Estimates for ideal, clean interfaces

[ML-r2SCAN+rVV10] IrO2(100)/cubic ZnS(111)B (remark: this method failed a lab check: work of separation): work of separation = 0.7 J m⁻²
[ML-r2SCAN+rVV10] NdZn(100)/Rb2SnCl6(100) (remark: this method failed a lab check: work of separation): work of separation = 0.6 J m⁻²
[ML-r2SCAN+rVV10] Cmcm YGe3(001) on P-3m1 La2O3(0001) (remark: this method failed a lab check: work of separation): work of separation = 1.1 J m⁻²
[ML-r2SCAN+rVV10] Cr3C(001)/t-HfO2(101) (remark: this method failed a lab check: work of separation): work of separation = 2.6 J m⁻²
[ML-r2SCAN+rVV10] Ni(001) on TiSi(001) (FeB structure) (remark: this method has passed no lab check, and failed one on pairs that react): work of separation = 4.2 J m⁻²
[ML-r2SCAN+rVV10] ZnGa2O4(100)/cubic C(100): work of separation = 3.8 J m⁻²
[ML-r2SCAN+rVV10] Cmcm InI(001) on F-43m AlAs(110): work of separation = 0.5 J m⁻²
[ML-r2SCAN+rVV10] film of Y(0001) on N-terminated MoN(11−20) (remark: this method has passed no lab check, and failed one on pairs that react): work of separation = 3.7 J m⁻²
[ML-r2SCAN+rVV10] film of TiN(001) on HfSiO4(100) (remark: this method failed a lab check: a work of adhesion's change between two substrates): work of separation = 0.8 J m⁻²
[ML-r2SCAN+rVV10] Ga2Se3(010)/rhombohedral LaAlO3(10-14): work of separation = 0.8 J m⁻²
[ML-r2SCAN+rVV10] Ni(111) on AlF3(01−12) (rhombohedral trifluoride structure) (remark: this method failed a lab check: a work of adhesion's change between two substrates): work of separation = 0.4 J m⁻²
[ML-r2SCAN+rVV10] Al(100)/Cu2CdSiTe4(103) (remark: this method failed a lab check: work of separation): work of separation = 0.8 J m⁻²
[ML-r2SCAN+rVV10] ScRh3(111)/Cr2O3(01-12) (remark: this method failed a lab check: work of separation): work of separation = 2.4 J m⁻²
[ML-r2SCAN+rVV10] Pt3Ge(101)/Nb2O5(100) (remark: this method failed a lab check: work of separation): work of separation = 1 J m⁻²
[ML-r2SCAN+rVV10] Pt(001) on Ta-ended TaN(0001) (ε-TaN structure) (remark: this method has passed no lab check, and failed one on pairs that react): work of separation = 6.4 J m⁻²
[ML-r2SCAN+rVV10] Cu(100)/ZrSe2(0001) (remark: this method failed a lab check: work of separation): work of separation = 1.1 J m⁻²
[ML-r2SCAN+rVV10] Pm-3m SrHg(100) on Fdd2 Ba3P4(110) (remark: this method failed a lab check: work of separation): work of separation = 1 J m⁻²
[ML-r2SCAN+rVV10] ZrH2(101)/RbTmO2(0001) (remark: this method failed a lab check: work of separation): work of separation = 0.3 J m⁻²
[ML-r2SCAN+rVV10] I4/mmm Bi2O2Te(112) on Fdd2 Sr3P4(010): work of separation = 1 J m⁻²
[ML-r2SCAN+rVV10] ErMg(110)/Hf3Si2(100): work of separation = 2.8 J m⁻²
[ML-r2SCAN+rVV10] HfSi(210)/ZnO(10-10) (remark: this method failed a lab check: work of separation): work of separation = 1.9 J m⁻²
[ML-r2SCAN+rVV10] P63/mmc Re(0001) on P6/mmm LaZn5(0001): work of separation = 3.9 J m⁻²
[ML-r2SCAN+rVV10] Fe4N(111)/LiO(0001) (remark: this method failed a lab check: work of separation): work of separation = 0.8 J m⁻²
[ML-r2SCAN+rVV10] CrO2(101)/YbIn(111): work of separation = 2.6 J m⁻²